Properties predicted by machine learning for real and hypothetical materials.

With ML-r2SCAN, we obtain for Sr$_2$GeO$_3$ [No. 61] an estimated energy band gap of 3.12 eV. Calculations on ordered Cd$_{0.5}$Zn$_{0.5}$GeAs$_2$ [No. 121] with ML-r²SCAN+rVV10 yield an estimated energy band gap of 0.00 eV. Calculations on FrNaSe [P4/nmm] with ML-r²SCAN+rVV10 yield an estimated energy band gap of 2.30 eV. With ML-r²SCAN+rVV10, we obtain for Ag$_3$VSe$_4$ [No. 161] an estimated energy band gap of 0.75 eV. With ML-r2SCAN, we obtain for Sc$_3$RhPt$_2$Sn$_3$ [No. 189] an estimated energy band gap of 0.00 eV. With ML-r2SCAN, we obtain for MnCoNi2Be2 [P4mm] an estimated energy band gap of 0.00 eV. With ML-r2SCAN, we obtain for Mn$_3$Si$_7$Sn$_7$Sb$_3$ [No. 81] an estimated energy band gap of 0.00 eV. Calculations on Sr2Pd7 [R-3m] with ML-r2SCAN yield an estimated energy band gap of 0.00 eV.